Machine-learning estimates, not calculations

At the ML-estimated HSE06 level, a Cu_In substitution paired with a Li_In substitution in cubic InP [F-43m] shows an energy gain upon Cu_In(-1) + Li_In(-2) → Cu_In–Li_In(-3) of -0.31 eV. At the estimated HSE06 level, a Cr_i interstitial paired with a Cu_i interstitial in silicon shows a stabilization energy of the pair in Cr_i(+1) + Cu_i(0) → Cr_i–Cu_i(+1) of 0.58 eV. According to estimated HSE06, the F interstitial with the Mg-on-Ga substitution as its nearest neighbour in InGaZnO4 [P2/m] (an ordered alloy) has a Fermi-level-dependent binding energy at the conduction band's bottom of -0.01 eV. At the ML-HSE06 level, arsenic on the boron site next to the boron vacancy in cubic BAs [F-43m] shows a reaction energy gain for As_B(+2) + v_B(-1) → As_B–v_B(+1) of 1.64 eV.